Machine-learning estimates, not calculations

ML-predicted r²SCAN+rVV10 run on HfSi2(010)/ZnGa2S4(100) stack (remark: this method failed a lab check: work of separation) finished: ideal work of separation = 1.7 J/m²
ML-predicted r²SCAN+rVV10 run on BaO(100)/Cu2ZnGeTe4(001) stack finished: ideal work of separation = 1 J/m²
ML-predicted r²SCAN+rVV10 run on ErMg(100)/SrAgP(10-10) stack (remark: this method failed a lab check: work of separation) finished: ideal work of separation = 1.8 J/m²
ML-predicted r²SCAN+rVV10 run on Mg(0001)/Pb(111) stack finished: ideal work of separation = 1.1 J/m²
ML-predicted r²SCAN+rVV10 run on Pbca HfO2(010) on I41/a CaMoO4(001) finished: ideal work of separation = 2 J/m²
ML-predicted r²SCAN+rVV10 run on Fm-3m Ag(110) on P4/nmm LaOBr(001) (remark: this method failed a lab check: work of separation) finished: ideal work of separation = 0.4 J/m²
ML-predicted r²SCAN+rVV10 run on InTe(100)/La2O2S(01-11) stack (remark: this method failed a lab check: work of separation) finished: ideal work of separation = 0.5 J/m²
ML-predicted r²SCAN+rVV10 run on Ti(10-10)/hexagonal La(0001) stack finished: ideal work of separation = 2.7 J/m²
ML-predicted r²SCAN+rVV10 run on TiAl3(112)/CuAl2(110) stack finished: ideal work of separation = 2.6 J/m²
ML-predicted r²SCAN+rVV10 run on cubic CsPbBr3(100)/ZnRh2O4(100) stack finished: ideal work of separation = 1.1 J/m²
ML-predicted r²SCAN+rVV10 run on Fd-3m ScNi2(111) on P-421m AgYTe2(101) (remark: this method failed a lab check: work of separation) finished: ideal work of separation = 1.8 J/m²
ML-predicted r²SCAN+rVV10 run on Pm-3n Nb3Ge(110) on Pm-3m HoHg(110) finished: ideal work of separation = 3.1 J/m²
ML-predicted r²SCAN+rVV10 run on LaRh2(100)/Pd(110) stack finished: ideal work of separation = 4 J/m²
ML-predicted r²SCAN+rVV10 run on Nb3Au(111)/ScSi(010) stack finished: ideal work of separation = 2.9 J/m²
ML-predicted r²SCAN+rVV10 run on TiAl(101)/Gd3GaO6(110) stack (remark: this method failed a lab check: work of separation) finished: ideal work of separation = 1.6 J/m²
ML-predicted r²SCAN+rVV10 run on LiF(100)/FeF2(001) stack finished: ideal work of separation = 0.7 J/m²